Estimates for ideal, clean interfaces

Task: estimate the ML-estimated r2SCAN+rVV10 result for cubic NiAl (110) deposited on hexagonal Hf5Si3 (10-10).
Answer: ideal work of separation 3.75 J/m^2

Task: estimate the ML-estimated r2SCAN+rVV10 result for hexagonal Be (10-10) deposited on hexagonal LaBr3 (11-20) (remark: this method failed a lab check: work of separation).
Answer: ideal work of separation 0.39 J/m^2

Task: estimate the ML-estimated r2SCAN+rVV10 result for the Bi (0001)–rutile-structured MgF2 (100) interface (remark: this method failed a lab check: a work of adhesion's change between two substrates).
Answer: ideal work of separation 0.2 J/m^2

Q: What does ML-estimated r2SCAN+rVV10 give for hexagonal ZrNi3 (10-10) deposited on cubic VN (100)?
A: The ideal work of separation is 2.82 J/m^2.

Q: What does ML-estimated r2SCAN+rVV10 give for L12 NbRh3 (100) deposited on orthorhombic MoO3 (100) (remark: this method failed a lab check: work of separation)?
A: The ideal work of separation is 2.17 J/m^2.

Q: What does ML-estimated r2SCAN+rVV10 give for F-43m SiGe(110) on Ia-3 Y2O3(110)?
A: The ideal work of separation is 1.96 J/m^2.

Task: estimate the ML-estimated r2SCAN+rVV10 result for cubic Ir (100) deposited on orthorhombic Te2SO7 (010) (remark: this method failed a lab check: work of separation).
Answer: ideal work of separation 0.58 J/m^2

Task: estimate the ML-estimated r2SCAN+rVV10 result for MAX-phase Zr2InN (10-10) deposited on cubic CoSi2 (111).
Answer: ideal work of separation 2.18 J/m^2

Q: What does ML-estimated r2SCAN+rVV10 give for fcc Ni (111) deposited on L12 NbIr3 (111)?
A: The ideal work of separation is 4.83 J/m^2.

Q: What does ML-estimated r2SCAN+rVV10 give for Im-3m K(100) on Ima2 Sr2In2O5(100) (remark: this method failed a lab check: work of separation)?
A: The ideal work of separation is 2.12 J/m^2.

Task: estimate the ML-estimated r2SCAN+rVV10 result for D0a TaNi3 (100) deposited on α2-Ti3Al (0001).
Answer: ideal work of separation 4.63 J/m^2

Task: estimate the ML-estimated r2SCAN+rVV10 result for trigonal MgI2 (0001) deposited on palmierite-type Ba3P2O8 (0001).
Answer: ideal work of separation 0.22 J/m^2

Task: estimate the ML-estimated r2SCAN+rVV10 result for orthorhombic RuB2 (110) deposited on tetragonal WO3 (001) (remark: this method failed a lab check: work of separation).
Answer: ideal work of separation 1.23 J/m^2

Task: estimate the ML-estimated r2SCAN+rVV10 result for hexagonal HfB2 (0001) deposited on TaN (10-10) [P-6m2].
Answer: ideal work of separation 4.31 J/m^2

Q: What does ML-estimated r2SCAN+rVV10 give for cubic Fe (100) deposited on hexagonal Pt2B (0001)?
A: The ideal work of separation is 3.69 J/m^2.

Q: What does ML-estimated r2SCAN+rVV10 give for chalcopyrite MgGeAs2 (110) deposited on trigonal La2O3 (0001)?
A: The ideal work of separation is 0.76 J/m^2.

Task: estimate the ML-estimated r2SCAN+rVV10 result for D03 LaMg3 (111) deposited on rhombohedral RbLuO2 (0001) (remark: this method failed a lab check: work of separation).
Answer: ideal work of separation 0.24 J/m^2

Task: estimate the ML-estimated r2SCAN+rVV10 result for hexagonal TaSi2 (10-10) deposited on fcc Rh (111).
Answer: ideal work of separation 4.82 J/m^2

Q: What does ML-estimated r2SCAN+rVV10 give for cubic Sc3InN (110) deposited on zinc-blende ZnTe (110) (remark: this method failed a lab check: work of separation)?
A: The ideal work of separation is 1.81 J/m^2.

Task: estimate the ML-estimated r2SCAN+rVV10 result for the La (001)–rock salt-structured ZrN (110) interface (remark: this method has passed no lab check, and failed one on pairs that react).
Answer: ideal work of separation 2.85 J/m^2

Q: What does ML-estimated r2SCAN+rVV10 give for Pnma CoB(110) on Pmmn Ag3Sn(001)?
A: The ideal work of separation is 2.63 J/m^2.

Task: estimate the ML-estimated r2SCAN+rVV10 result for P63/mcm Zr5Ge3(10-10) on Fm-3m Co(110).
Answer: ideal work of separation 3.82 J/m^2

Q: What does ML-estimated r2SCAN+rVV10 give for hexagonal Pt2Ge (10-11) deposited on orthorhombic SrSn (010)?
A: The ideal work of separation is 2.07 J/m^2.

Task: estimate the ML-estimated r2SCAN+rVV10 result for monoclinic CoGe (001) deposited on cubic KMnF3 (100) (remark: this method failed a lab check: work of separation).
Answer: ideal work of separation 1.29 J/m^2